Estimated by a model fitted to DFT

{"compound": "TiAl3(101) on LaZn(111)", "method": "ML-estimated r2SCAN+rVV10", "work of separation W_sep [J/m2]": 2.75}
{"compound": "rutile-type IrO2(110) covered by Ti(0001)", "method": "ML-estimated r2SCAN+rVV10", "remark": "this method has passed no lab check, and failed one on pairs that react", "work of separation W_sep [J/m2]": 6.88}
{"compound": "C2/m Ni3Sn4(100) on R-3m CaCN2(11-20)", "method": "ML-estimated r2SCAN+rVV10", "remark": "this method failed a lab check: work of separation", "work of separation W_sep [J/m2]": 1.1}
{"compound": "Pm-3m CsPbBr3(110) on C2/m Al2O3(100)", "method": "ML-estimated r2SCAN+rVV10", "work of separation W_sep [J/m2]": 0.27}
{"compound": "6H SiC(0001)A on SrBiO3(011)", "method": "ML-estimated r2SCAN+rVV10", "work of separation W_sep [J/m2]": 4.55}
{"compound": "RuB2(110) on wurtzite CuI(10-10)", "method": "ML-estimated r2SCAN+rVV10", "remark": "this method failed a lab check: work of separation", "work of separation W_sep [J/m2]": 1.01}
{"compound": "FeB-type HfSi(210) covered by Au(111)", "method": "ML-estimated r2SCAN+rVV10", "remark": "this method has passed no lab check, and failed one on pairs that react", "work of separation W_sep [J/m2]": 2.65}
{"compound": "P42/mnm RuO2(110) on Pa-3 RuTe2(100)", "method": "ML-estimated r2SCAN+rVV10", "remark": "this method failed a lab check: work of separation", "work of separation W_sep [J/m2]": 1.53}
{"compound": "CaTi2O4(021) on Ti2N(210)", "method": "ML-estimated r2SCAN+rVV10", "work of separation W_sep [J/m2]": 3.77}
{"compound": "Be(0001) on PtSi(111) (MnP structure)", "method": "ML-estimated r2SCAN+rVV10", "remark": "this method has passed no lab check, and failed one on pairs that react", "work of separation W_sep [J/m2]": 2.4}
{"compound": "Fd-3m TiW(100) [bcc (100)] on Fm-3m HfO2(111)", "method": "ML-estimated r2SCAN+rVV10", "remark": "this method failed a lab check: work of separation", "work of separation W_sep [J/m2]": 2.18}
{"compound": "HfH2(112) on YB2(10-10)", "method": "ML-estimated r2SCAN+rVV10", "work of separation W_sep [J/m2]": 4.19}
{"compound": "B-ended aluminium diboride-type ScB2(0001) covered by Be(0001)", "method": "ML-estimated r2SCAN+rVV10", "remark": "this method has passed no lab check, and failed one on pairs that react", "work of separation W_sep [J/m2]": 4.43}
{"compound": "Sc2C(01-11) on CaBr2(010)", "method": "ML-estimated r2SCAN+rVV10", "remark": "this method failed a lab check: work of separation", "work of separation W_sep [J/m2]": 0.53}
{"compound": "NaLuS2(10-14) on KMgF3(100)", "method": "ML-estimated r2SCAN+rVV10", "work of separation W_sep [J/m2]": 0.86}
{"compound": "CuSe2(010) on Bi2Ir2O7(100)", "method": "ML-estimated r2SCAN+rVV10", "work of separation W_sep [J/m2]": 0.7}
{"compound": "fluorite-type ThO2(111) covered by Zn(0001)", "method": "ML-estimated r2SCAN+rVV10", "remark": "this method failed a lab check: a work of adhesion's change between two substrates", "work of separation W_sep [J/m2]": 0.6}
{"compound": "Li(110) on hexagonal NbN(10-10)", "method": "ML-estimated r2SCAN+rVV10", "work of separation W_sep [J/m2]": 2.39}
{"compound": "hexagonal NbN(10-11) on Nb(110)", "method": "ML-estimated r2SCAN+rVV10", "work of separation W_sep [J/m2]": 4.39}
{"compound": "ZrRu(100) on TaRu(111)", "method": "ML-estimated r2SCAN+rVV10", "work of separation W_sep [J/m2]": 5.47}
{"compound": "Pm-3m Ca3SnO(100) on P-3m1 BaMg2Bi2(10-11)", "method": "ML-estimated r2SCAN+rVV10", "work of separation W_sep [J/m2]": 0.86}
{"compound": "MoP(10-10) on CaF2(111)", "method": "ML-estimated r2SCAN+rVV10", "remark": "this method failed a lab check: work of separation", "work of separation W_sep [J/m2]": 0.3}
{"compound": "Fm-3m Co2MnSi(111) on Fd-3m C(111)", "method": "ML-estimated r2SCAN+rVV10", "remark": "this method failed a lab check: work of separation", "work of separation W_sep [J/m2]": 4.86}
{"compound": "YbPd(111) on Nb(110)", "method": "ML-estimated r2SCAN+rVV10", "work of separation W_sep [J/m2]": 3.12}